Neural-network predictions for materials that may not exist:

| compound | method | remark | valence band offset Ev(film) − Ev(substrate) [eV] |
|---|---|---|---|
| trigonal PbSb2O6(10-11)/tetragonal Ba4Sb2O(101) junction | ML-r²SCAN+rVV10 with HSE06 band edges | - | -2.6 |
| Fm-3m SnTe(111) on Fm-3m SrF2(110) | ML-r²SCAN+rVV10 with HSE06 band edges | - | 5.6 |
| cubic SiC2N4(111)/cubic CoAl2O4(111) junction | ML-r²SCAN+rVV10 with HSE06 band edges | - | -0.8 |
| SiO2(001) (I-42d)/cubic SrO(100) junction | ML-r²SCAN+rVV10 with HSE06 band edges | - | -2.4 |
| rhombohedral NaYS2(0001)/monoclinic MnPS3(001) junction | ML-r²SCAN+rVV10 with HSE06 band edges | - | 2.2 |
| P-3m1 La2O3(0001) on Fm-3m K2Pt(110) | ML-r²SCAN+rVV10 with HSE06 band edges | - | -1.9 |
| cubic ZrCoBi(110)/cubic SrS(100) junction | ML-r²SCAN+rVV10 with HSE06 band edges | - | 2.3 |
| tetragonal ZnSnP2(110)/rhombohedral AlF3(10-14) junction | ML-r²SCAN+rVV10 with HSE06 band edges | - | 6.5 |
| rhombohedral TlBiTe2(0001)/orthorhombic Ag2SO4(011) junction | ML-r²SCAN+rVV10 with HSE06 band edges | - | 1.5 |
| P-4m2 Si3Ge(110) [diamond structure (100)] on I4/mmm Ca4Bi2O(001) | ML-r²SCAN+rVV10 with HSE06 band edges | - | -0.3 |
| tetragonal ThOS(001)/TiO2(110) (P42/mnm) junction | ML-r²SCAN+rVV10 with HSE06 band edges | - | 1.5 |
| I4/mmm Ba2HfS4(110) on P42/mnm SnO2(110) | ML-r²SCAN+rVV10 with HSE06 band edges | - | 1.9 |
| cubic BaS(100)/tetragonal ZnSiAs2(110) junction | ML-r²SCAN+rVV10 with HSE06 band edges | - | -1.2 |
| P-4m2 AlInP2(100) [zincblende (110)] on Fm-3m MgSe(100) | ML-r²SCAN+rVV10 with HSE06 band edges | - | 0.8 |
| hexagonal LaBr3(10-10)/orthorhombic YCuS2(100) junction | ML-r²SCAN+rVV10 with HSE06 band edges | - | -1.5 |
| cubic CsBr(110)/cubic BeSe(100) junction | ML-r²SCAN+rVV10 with HSE06 band edges | - | -1.8 |
| P63/mmc InGaO3(0001) on F-43m BP(111)B | ML-r²SCAN+rVV10 with HSE06 band edges | - | -3.3 |
| rhombohedral ZrCl2(0001)/trigonal SrMg2N2(0001) junction | ML-r²SCAN+rVV10 with HSE06 band edges | - | -0.2 |
| tetragonal Ba4As2O(001)/cubic MgIn2S4(100) junction | ML-r²SCAN+rVV10 with HSE06 band edges | - | 2.2 |
| monoclinic BiScO3(010)/cubic GaAs(111)A junction, coincidence cell 2 | ML-r²SCAN+rVV10 with HSE06 band edges | - | -2.6 |
| cubic HoAuSn(110)/tetragonal CuGaSe2(110) junction | ML-r²SCAN+rVV10 with HSE06 band edges | 4f levels left out | 0.9 |
| P63mc CdSe(10-10) on Pmc21 AlGaN2(010) [wurtzite (10-10)] | ML-r²SCAN+rVV10 with HSE06 band edges | - | 1.0 |
| orthorhombic Ca2Sn(100)/orthorhombic LaOS(201) junction | ML-r²SCAN+rVV10 with HSE06 band edges | - | 1.8 |
| trigonal Hf2N2S(0001)/orthorhombic Ag3PSe4(010) junction | ML-r²SCAN+rVV10 with HSE06 band edges | - | -0.2 |